Estimates, from a fitted model

For each compound: ML-estimated fundamental gap [electron volts]; ML-estimated polycrystalline bulk modulus [gigapascals]; ML-estimated linear thermal expansion coefficient [10⁻⁶/K]; ML-estimated thermal conductivity [W/(m K)]
ordered K0.5Li1.5S is 4.22 33.6 28 4.70
BiGa0.8Au0.2O3 is 2.64 88 7.9 1.44
I12PbRb4Sn3 is 1.32 13.9 31 0.293
MgS0.97Te0.03 is 5.01 74 16 5.3
FeIn0.05As0.95Se3 is 0.78 30.7 15 2.59
FeBi2Br3O12 is 2.56 51 19 1.26
ZnCo2Se4 is 0.61 88 11 3.15
ErGa3FeCuS8 is 1.34 61 10 1.73
ZrSi2Te6Pt2S2 is 0.66 34.1 13 1.39
Cs3K2Sn4I3Cl12 is 2.50 13.6 29 0.376
Cs2Ge3HgSe8 is 2.17 18.2 19 0.458
MgGa4Sb4Se is 1.00 55 6.8 5.2
Cs2Zn3Se4 is 3.19 26.3 22 0.85
Ca2ZnTeO6 is 4.27 146 11 2.60
Tl2Cd5Te6 is 1.32 27.0 13 0.56
Ni1.2Co1.8TeO6 is 2.30 163 11 4.90
Si0.95Sn0.05Te2 (space group I-42d) is 1.45 18.8 14 1.85
HfCu0.099Ag0.001O2 is 4.69 197 6.5 4.39
RbInO2 is 3.63 97 13 4.19
RbInTe2I6O21 is 3.63 33.5 22 1.22
LiSmEuH2O1.85N0.15 is 1.50 70 16 2.75
SrZnSe2 is 2.63 48.4 15 1.25
K0.92Rb0.08Ti2BiO6 (space group P4mm, #99) is 3.34 94 7.9 1.87
FeHgS2Br is 1.57 30.4 17 1.08